Within ML-r²SCAN with HSE06 band edges, the 4H-SiC(0001)–Ca$_2$N interface (remark: this method failed a lab check) is found to have an n-SBH of 1.36 eV.
the AlGaN$_2$(10$\bar{1}$0)–YB$_2$ interface was studied in ML-r²SCAN with HSE06 band edges (remark: this method failed a lab check), where its n-SBH equals 1.74 eV.
the Si(110)–TiSe interface, with segregated Bi was studied in ML-r²SCAN with HSE06 band edges (remark: this method failed a lab check), where its n-SBH equals 0.35 eV.
Within ML-r²SCAN with HSE06 band edges, RuB2 on N-terminated diamond(001) (remark: this method failed a lab check) is found to have an n-SBH of 3.20 eV.
the 4H-SiC(000$\bar{1}$)–CaGe interface was studied in ML-r²SCAN with HSE06 band edges (remark: this method failed a lab check), where its n-SBH equals 2.56 eV.
Within ML-r²SCAN with HSE06 band edges, the ZnSe(001)–YNi interface (remark: this method failed a lab check) is found to have an n-SBH of 0.53 eV.
Within ML-r²SCAN with HSE06 band edges, the Si(111)–Nb$_3$Pt interface, with segregated In (remark: this method failed a lab check) is found to have an n-SBH of 0.47 eV.
Within ML-r²SCAN with HSE06 band edges, Au5Sn on AlN(000-1) (remark: this method failed a lab check) is found to have an n-SBH of 3.39 eV.
the β-Ga$_2$O$_3$(001)–CoAs interface was studied in ML-r²SCAN with HSE06 band edges (remark: this method failed a lab check), where its n-SBH equals 1.03 eV.
Ca5Si3 on Ge(001) was studied in ML-r²SCAN with HSE06 band edges (remark: this method failed a lab check), where its n-SBH equals 0.45 eV.
Within ML-r²SCAN with HSE06 band edges, the AlGaSb$_2$(001)–LaIr$_2$ interface (remark: this method failed a lab check) is found to have an n-SBH of 0.28 eV.
Within ML-r²SCAN with HSE06 band edges, ScCu on Ge(001) (remark: this method failed a lab check) is found to have an n-SBH of 0.23 eV.
the CdZnTe$_2$(110)–VIr interface was studied in ML-r²SCAN with HSE06 band edges (remark: this method failed a lab check), where its n-SBH equals 0.47 eV.
ScSb on 3C-SiC(001) was studied in ML-r²SCAN with HSE06 band edges (remark: this method failed a lab check), where its n-SBH equals 0.36 eV.
Within ML-r²SCAN with HSE06 band edges, the ZnS(001)–BePd interface (remark: this method failed a lab check) is found to have an n-SBH of 1.32 eV.
the c-BN(110)–RhTe interface was studied in ML-r²SCAN with HSE06 band edges (remark: this method failed a lab check), where its n-SBH equals 2.98 eV.